amorphous Si–Ca–O–N (33.9 at.% Si, 5.1 at.% Ca, 37.2 at.% O and 23.8 at.% N) / ML-DFT-r2SCAN (remark: a learned potential made the glass) / DC dielectric constant 6.98
amorphous Si60B40 oxynitride with 20% N / ML-DFT-r2SCAN (remark: a learned potential made the glass) / DC dielectric constant 4.21
amorphous Zr–Hf–Ta–O (20.5 at.% Zr, 7.5 at.% Hf, 4.6 at.% Ta and 67.4 at.% O) / ML-DFT-r2SCAN (remark: a learned potential made the glass) / DC dielectric constant 22.3
amorphous Si–La–Al–O–N (33.1 at.% Si, 4.3 at.% La, 1.6 at.% Al, 32.9 at.% O and 28.1 at.% N) / ML-DFT-r2SCAN (remark: a learned potential made the glass) / DC dielectric constant 8.6
amorphous Sn–Mg–Ga–O (27.5 at.% Sn, 6.4 at.% Mg, 1.8 at.% Ga and 64.2 at.% O) / ML-DFT-r2SCAN (remark: a learned potential made the glass) / DC dielectric constant 14.0
amorphous Te–Ba–O (29.8 at.% Te, 5.3 at.% Ba and 64.9 at.% O) / ML-DFT-r2SCAN (remark: a learned potential made the glass) / DC dielectric constant 21.3
amorphous La–Si–O (24.7 at.% La, 12.7 at.% Si and 62.5 at.% O) / ML-DFT-r2SCAN (remark: a learned potential made the glass) / DC dielectric constant 18.0
amorphous AsSbSe (atomic ratio As:Sb:Se = 25:21:54) / ML-DFT-r2SCAN (remark: a learned potential made the glass) / DC dielectric constant 18.2
amorphous Si–Mg–Al–O (27.3 at.% Si, 4.6 at.% Mg, 3.5 at.% Al and 64.5 at.% O) / ML-DFT-r2SCAN (remark: a learned potential made the glass) / DC dielectric constant 4.75
amorphous Ti–Al–Zr–O (20.7 at.% Ti, 10.5 at.% Al, 3.9 at.% Zr and 64.9 at.% O) / ML-DFT-r2SCAN (remark: a learned potential made the glass) / DC dielectric constant 21.8
amorphous B–Si–Zr–O–N (22.1 at.% B, 12.6 at.% Si, 3.4 at.% Zr, 55.8 at.% O and 6.2 at.% N) / ML-DFT-r2SCAN (remark: a learned potential made the glass) / DC dielectric constant 4.74
amorphous Al48Hf42La10 oxynitride with 44% N / ML-DFT-r2SCAN (remark: a learned potential made the glass) / DC dielectric constant 17.2
amorphous Hf53Sr47 oxynitride with 54% N / ML-DFT-r2SCAN (remark: a learned potential made the glass) / DC dielectric constant 16.8
amorphous Si–B–O–N (26.7 at.% Si, 10.9 at.% B, 48.1 at.% O and 14.4 at.% N) / ML-DFT-r2SCAN (remark: a learned potential made the glass) / DC dielectric constant 4.40
amorphous Ta51Ir35P14 oxide / ML-DFT-r2SCAN (remark: a learned potential made the glass) / DC dielectric constant 14.6
amorphous Hf–La–Sr–Zr–O–N (11.3 at.% Hf, 9.7 at.% La, 8.9 at.% Sr, 8.9 at.% Zr, 55.6 at.% O and 5.5 at.% N) / ML-DFT-r2SCAN (remark: a learned potential made the glass) / DC dielectric constant 20.1
amorphous Nb48Bi40Te12 oxide / ML-DFT-r2SCAN (remark: a learned potential made the glass) / DC dielectric constant 27.7
amorphous Bi–Ta–O (32.1 at.% Bi, 5.7 at.% Ta and 62.3 at.% O) / ML-DFT-r2SCAN (remark: a learned potential made the glass) / DC dielectric constant 27.6
amorphous Si–Al–B–O–N (31.1 at.% Si, 6.2 at.% Al, 4.1 at.% B, 20.5 at.% O and 38.1 at.% N) / ML-DFT-r2SCAN (remark: a learned potential made the glass) / DC dielectric constant 7.26
amorphous Hf–Zr–Si–O (17.3 at.% Hf, 9.7 at.% Zr, 6.3 at.% Si and 66.7 at.% O) / ML-DFT-r2SCAN (remark: a learned potential made the glass) / DC dielectric constant 16.6
amorphous Ta–Nb–Al–O (16.4 at.% Ta, 10.3 at.% Nb, 2.6 at.% Al and 70.7 at.% O) / ML-DFT-r2SCAN (remark: a learned potential made the glass) / DC dielectric constant 18.4
amorphous Al92La8 oxide / ML-DFT-r2SCAN (remark: a learned potential made the glass) / DC dielectric constant 10.0
amorphous Ti–P–Ge–O (19.4 at.% Ti, 8.9 at.% P, 3.5 at.% Ge and 68.2 at.% O) / ML-DFT-r2SCAN (remark: a learned potential made the glass) / DC dielectric constant 14.6
amorphous Ge36In15Se37Te12 / ML-DFT-r2SCAN (remark: a learned potential made the glass) / DC dielectric constant 26.0